These calculated values have been blurred a little, so none is exact.

For Ga-vacancy-assisted migration of Ga-site B in β-Ga2O3 (C2/m, No. 12, -3 charge state), the approximate r2SCAN meta-GGA migration barrier (along [0 1 0]) is 1.91 eV.
For Hf-vacancy-assisted migration of Hf-site Si in polar orthorhombic HfO2 (Pca21, No. 29, -4 charge state), the approximate r2SCAN meta-GGA upper bound on the migration barrier (within the (0 1 0) plane) is about 3.4 eV.
For the shift of the band offsets (Al0.5Ga0.5As less GaAs) of Sc substituting for Al or Ga at the Al0.5Ga0.5As/GaAs(001) interface (1.56×10¹⁴ per cm²), approximate HSE06 hybrid DFT yields about 0.05 eV.
In the approximate PBE0 description of La_Zr in monoclinic ZrO2 (P21/c, No. 14) (remark: the host may rearrange around La_Zr(+1); the host may rearrange around La_Zr(+2)), the transition level above valence band (+2/+1) is about 1.11 eV.
The approximate r²SCAN with hybrid band edges prediction for the hole barrier of the PrYO3/Ge interface (remark: a learned potential made the glass; this method failed its lab check; 4f levels left out) is about 1.8 eV.
Within the approximate r2SCAN meta-GGA approximation, the lowest energy found relative to the nearest pair (charge 0, 4.77 Å apart) for the (V_O–Mg_Hf) defect complex in monoclinic HfO2 (P21/c, No. 14) takes the value 0.6 eV.
With exchange and correlation described by approximate HSE06 hybrid DFT, the migration barrier (in all three dimensions) for Au diffusing interstitially in zinc-blende ZnS (F-43m, No. 216, +1 charge state) is 0.6 eV.
The approximate r2SCAN meta-GGA value of the segregation energy (from the interior of InP) for B in place of Ga or In at the interface of In0.5Ga0.5As on InP(001) (0.72×10¹⁴ per cm²) is -0.13 eV.
The entry for the (Ni_i–B_Si) defect complex in Si records the approximate HSE06 hybrid DFT binding energy (positive if they attract) (B_Si(-1) + Ni_i(0) → B_Si–Ni_i(-1)) as about 0.1 eV.
The entry for a Σ11(113) grain boundary in Co with N in hole 1 records the approximate r²SCAN (Ansatz, relaxing) segregation energy per defect as about -0.25 eV.
Turning to F as an interstitial at the interface of Si0.75Ge0.25 on Si(001) (1.69×10¹⁴ per cm²) (remark: the alloy is an ordered stand-in), the approximate HSE06 hybrid DFT energy relative to the main interface site (as an interstitial, in the interior of Si0.75Ge0.25) amounts to 0.03 eV.
The table lists the approximate HSE06 hybrid DFT binding energy (positive if they attract) (between neutral defects) for the (H_i–Al_Ti) defect complex in tetragonal SrTiO3 (remark: sensitive to the host's soft mode; the perfect host can distort, which the reference lacks) as 2.68 eV.
The approximate r2SCAN meta-GGA functional places the unrelaxed work of separation for crystalline Pt3Al/ZrO2, with 7 interfacial O atoms per nm² (remark: a learned potential made the glass) at about 3.09 J/m².
Within the approximate HSE06 hybrid DFT approximation, the transition level below conduction band (+1/0) for O on Se's site next to Re on W's site in 2H-WSe2 (P63/mmc) takes the value about 0.66 eV.
